Surrogate-model predictions for real and hypothetical materials:

ML-r²SCAN run on Sc18Tl10Cu12O5 [Fm-3m] finished: interband ε2 (3 eV) = 12.0